Calculated results with some random noise added

compound	symmetry	system	functional	remark	result
tetragonal GeO$_2$	-	O vacancy defect next to an As substitutional on Ge (VO–AsGe)	approximate HSE06	-	(+/−) defect level above the top of the valence band 3.65 eV
monoclinic ZrO$_2$	No. 14	O self-interstitial next to a Ge substitutional on Zr (O$_{i}$–Ge$_{Zr}$)	approximate HSE06	-	(+/0) defect level above the top of the valence band 1.35 eV
SiC	F-43m	Ge migration by the interstitial mechanism, 3C, charge 0	approximate r2SCAN	-	migration barrier in all three dimensions 1.97 eV
β-Ga$_2$O$_3$	-	N substitutional on O next to a C substitutional on O (NO–CO)	approximate HSE06	-	(+/−) defect level above the top of the valence band 3.22 eV
alpha-Al$_2$O$_3$	-	C substitutional on Al next to a C substitutional on Al (CAl–CAl)	approximate HSE06	-	complex binding energy (positive = bound) for (C$_{Al}$-C$_{Al}$) (q = +2) formed from C$_{Al}$ (q = +1) + C$_{Al}$ (q = +1) 0.76 eV
baddeleyite-type HfO$_2$	-	N at an interstitial site next to N at an interstitial site (N$_{i}$–N$_{i}$)	approximate HSE06	-	(2+/0) defect level above the top of the valence band 1.99 eV
GaN	-	P substitutional on N next to a Be substitutional on Ga (PN–BeGa)	approximate HSE06	Be_Ga–P_N can rearrange into a lower defect	(+/0) defect level above the top of the valence band 0.96 eV
BN	F-43m	Si on B's site next to a vacancy of B	approximate HSE06	-	complex binding energy (positive = bound) for (Si$_{B}$-Vac$_{B}$) (q = -1) formed from Si$_{B}$ (q = +1) + Vac$_{B}$ (q = -2) 2.28 eV
rutile TiO$_2$	No. 136	Nb substitutional on Ti next to an Al substitutional on Ti (NbTi–AlTi)	approximate HSE06	sensitive to the host's soft mode	complex binding energy (positive = bound) for (Al$_{Ti}$-Nb$_{Ti}$) (q = +1) formed from Al$_{Ti}$ (q = 0) + Nb$_{Ti}$ (q = +1) 0.06 eV
wurtzite AlN	P63mc	C on N's site next to a vacancy of Al	approximate HSE06	C_N–v_Al(-4) may not be converged; C_N–v_Al can rearrange into a lower defect	(3−/4−) defect level above the top of the valence band 4.77 eV
MgO	-	B substitutional on Mg next to an Al substitutional on Mg (BMg–AlMg)	approximate HSE06	Al_Mg–B_Mg(-3) can rearrange into a lower defect; Al_Mg–B_Mg(-3) has rearranged away from the named sites; the host may rearrange around Al_Mg–B_Mg(-3); some electrons of Al_Mg–B_Mg(-3) may be the host's own; Al_Mg–B_Mg can rearrange into a lower defect; some electrons of B_Mg(-2) may be the host's own	complex binding energy (positive = bound) for (Al$_{Mg}$-B$_{Mg}$) (q = -3) formed from Al$_{Mg}$ (q = +1) + B$_{Mg}$ (q = -2) + 2 e⁻ 2.14 eV
zinc blende ZnS	No. 216	Cl substitutional on S next to an Al substitutional on Zn (ClS–AlZn)	approximate HSE06	Al_Zn–Cl_S(+2) is lower with its parts further apart	complex binding energy (positive = bound) for (Al$_{Zn}$-Cl$_{S}$) (q = +2) formed from Al$_{Zn}$ (q = +1) + Cl$_{S}$ (q = +1) -0.84 eV
GaAs	-	Ga vacancy defect next to antisite As on the Ga sublattice (VGa–AsGa)	approximate HSE06	As_Ga–v_Ga(+1) can rearrange into a lower defect; As_Ga–v_Ga can rearrange into a lower defect	(+/0) defect level above the top of the valence band -0.05 eV
zircon-type HfSiO$_4$	-	Hf vacancy defect (VHf)	approximate HSE06	-	(0/2−) defect level above the top of the valence band 2.13 eV
InGaZnO$_4$	No. 10	Hf substitutional on In next to antisite Ga on the Zn sublattice (HfIn–GaZn), alloy in an ordered configuration	approximate HSE06	-	complex binding energy (positive = bound) for neutral defects -0.53 eV
α-quartz SiO$_2$	No. 154	H at an interstitial site next to a Ga substitutional on Si (H$_{i}$–Ga$_{Si}$)	approximate HSE06	-	(+/0) defect level above the top of the valence band 0.51 eV
GaP	-	P vacancy defect next to a Cd substitutional on Ga (VP–CdGa)	approximate HSE06	-	(0/−) defect level above the top of the valence band 2.25 eV
rhombohedral LaAlO3	R-3c	Hf on Al's site next to N on O's site	approximate HSE06	Hf_Al–N_O(+4) has rearranged away from the named sites; Hf_Al–N_O(+4) may not be converged	complex binding energy (positive = bound) for (Hf$_{Al}$-N$_{O}$) (q = +4) formed from Hf$_{Al}$ (q = +1) + N$_{O}$ (q = +3) -0.6 eV
2H-MoS$_2$	-	Ti substitutional on Mo next to an O substitutional on S (TiMo–OS)	approximate HSE06	-	(−/2−) defect level above the top of the valence band 0.63 eV